Crystal & Space group & Functional & Room-temperature resistivity [μΩ cm] \\
\hline
Sr2Mg3 & P4/mbm & ML-PBEsol + spin-orbit coupling & 27 \\
tetragonal GaCuLa$_{6}$ & I4/mmm & ML-r2SCAN & 128 \\